Machine-learning estimates, not calculations

monoclinic hafnium(IV) oxide, interstitial Pd (Pd_i) diffusion, +2 charge state; estimated r2SCAN; migration barrier: 3.68 eV